# Estimates from a network trained on simulations (not first-principles results)

Calculations on amorphous Mg0.6Hf0.4O1.4 on 4H-SiC with ML-r²SCAN with hybrid band edges (remark: a learned potential made the glass; this method failed a lab check) yield a conduction-edge offset (barrier for electrons) of 0.53 eV.